A fitted model's guesses for possibly hypothetical materials (not simulated directly).

With ML-r2SCAN meta-GGA, we obtain for BaAgSbAsPd (space group P2/m) a free-carrier plasma frequency of 3.75 eV.